Task: estimate the ML-r²SCAN+rVV10 with HSE06 band edges result for Ni(001) deposited on monoclinic tungsten trioxide-structured WO3(−101).
Answer: electron barrier 0.01 eV